## orthorhombic Cl4SiAsSb2 [Pmm2]
ML-r2SCAN meta-GGA results
shear modulus: 6 GPa

## monoclinic iridium ditelluride [C2]
ML-r2SCAN+rVV10 results
shear modulus: 48 GPa

## orthorhombic La3Al3Si2 [Cmcm]
ML-r2SCAN meta-GGA results
shear modulus: 43 GPa

## monoclinic Rb16Hg8Sn7VPb8Te24 [Cm]
ML-r2SCAN+rVV10 results
shear modulus: 10 GPa

## orthorhombic La3YSi4Sb2 [Immm]
ML-r2SCAN meta-GGA results
shear modulus: 35 GPa

## hexagonal Li3Pd2Be13 [P-6m2]
ML-r2SCAN meta-GGA results
shear modulus: 89 GPa

## hexagonal Zr5Pb3O [P63/mcm]
ML-r2SCAN meta-GGA results
shear modulus: 61 GPa

## monoclinic GdAg9Au17 [Cm]
ML-r2SCAN meta-GGA results
shear modulus: 24 GPa